These calculated values have been blurred a little, so none is exact

approximate r2SCAN gives Ge atom at an interstitial site with charge +4 in SiC (F-43m) (3C) a migration barrier (in all three dimensions) of 4.17 eV.

approximate HSE06 predicts that substitutional Al on the Hf sublattice next to a Ta atom occupying a Hf site in Hf0.5Zr0.5O2 in hafnia's polar orthorhombic form, with Hf and Zr in alternate (001) planes has a binding energy of the -2 complex of -0.32 eV.

approximate HSE06 predicts that a complex of aluminum in place of one silicon atom and substitutional carbon on the silicon sublattice in β-Si3N4 (P63/m) has a binding energy associated with Al_Si(-1) + C_Si(0) → Al_Si–C_Si(-1) of 0.07 eV.

approximate HSE06 predicts that a nearest-neighbor pair of a missing nitrogen atom and gallium replacing an aluminum atom in wurtzite AlN (P63mc) has a transition level above valence band (0/-1) of 4.28 eV.